# ML estimates for materials that may not exist

barium hexafluorostannate (01-12) (R-3) with a titanium disilicide (010) (Fddd) overlayer by ML-r2SCAN+rVV10 (remark: this method failed a lab check) -> work of separation 1.08 J/m²
silicon ditelluride (10-10) (P-3m1) with a scandium monogermanide (111) (Cmcm) overlayer, coincidence cell 3 by ML-r2SCAN+rVV10 (remark: this method failed a lab check) -> work of separation 1.29 J/m²
terbium oxytelluride (103) (I4/mmm) with a gold(100) (Fm-3m) overlayer by ML-r2SCAN+rVV10 (remark: this method failed a lab check) -> work of separation 1.27 J/m²
P63/mmc La(0001) on Fd-3m LaMg2(100) by ML-r2SCAN+rVV10 (remark: this method failed a lab check) -> work of separation 1.68 J/m²
bismuth oxyselenide (103) (I4/mmm) with a cobalt aluminate (110) (Fd-3m) overlayer by ML-r2SCAN+rVV10 (remark: this method failed a lab check) -> work of separation 1.34 J/m²
titanium dioxide (100) (P4<sub>2</sub>/mnm) with a gallium selenide (0001) (P-6m2) overlayer by ML-r2SCAN+rVV10 (remark: this method failed a lab check) -> work of separation 0.20 J/m²
Fm-3m TaC(100) on I4/mcm W2B(211) by ML-r2SCAN+rVV10 (remark: this method failed a lab check) -> work of separation 3.46 J/m²
Fm-3m SrF2(111) on I4/mmm K2MgH4(001) by ML-r2SCAN+rVV10 (remark: this method failed a lab check) -> work of separation 0.26 J/m²
NbBi(001) (I4<sub>1</sub>md) with an YNi<sub>2</sub>(100) (Fd-3m) overlayer by ML-r2SCAN+rVV10 (remark: this method failed a lab check) -> work of separation 3.38 J/m²
magnesium antimonate (001) (P4<sub>2</sub>/mnm) with an iron(100) (Im-3m) overlayer, coincidence cell 2 by ML-r2SCAN+rVV10 (remark: this method failed a lab check) -> work of separation 3.40 J/m²
scandium oxide (110) (Ia-3) with a MgAl<sub>2</sub>Se<sub>4</sub>(0001) (R-3m) overlayer by ML-r2SCAN+rVV10 (remark: this method failed a lab check) -> work of separation 0.36 J/m²
F-43m GaP(100) on Fd-3m LiGa(100) by ML-r2SCAN+rVV10 (remark: this method failed a lab check) -> work of separation 1.91 J/m²